Estimates for ideal, clean interfaces

surrogate r2SCAN+rVV10 run on Pnnm Bi2O2S(021) grown on R3m InSe(0001) finished: separation work = 0.26 J/m2
surrogate r2SCAN+rVV10 run on Pm-3m Pd3Sn(111) grown on P6/mmm NbB2(0001) finished: separation work = 4.22 J/m2
surrogate r2SCAN+rVV10 run on P21/c Pd7Se2(10-1) grown on Im-3m W(110) finished: separation work = 4.41 J/m2
surrogate r2SCAN+rVV10 run on Pmn21 AgCd2GaS4(100) grown on P-3m1 Nd2O2S(0001) finished: separation work = 0.65 J/m2
surrogate r2SCAN+rVV10 run on Pmmn Cu3Sn(001) on I4/mmm MoSi2(101) finished: separation work = 2.59 J/m2
surrogate r2SCAN+rVV10 run on Pn-3m Ag2O(100) on Ibam Ba2ZnAs2(010) finished: separation work = 2.02 J/m2
surrogate r2SCAN+rVV10 run on Fddd TiGe2(111) grown on P6/mmm VB2(10-12) finished: separation work = 3.16 J/m2
surrogate r2SCAN+rVV10 run on R3m GeTe(11-20) grown on Pbcn Rh2S3(010) finished: separation work = 1.07 J/m2
surrogate r2SCAN+rVV10 run on Cmcm TaB(001) grown on Pmmn Cu3Sn(021) finished: separation work = 3.63 J/m2
surrogate r2SCAN+rVV10 run on Fm-3m ThN(100) grown on Pm-3m TbMg(100) finished: separation work = 2.7 J/m2
surrogate r2SCAN+rVV10 run on Fd-3m YIr2(110) on P63/mcm Ti5Si3(10-11) finished: separation work = 4.91 J/m2
surrogate r2SCAN+rVV10 run on P63/mmc Ru(10-10) on P6/mmm CoSn(0001) finished: separation work = 4.63 J/m2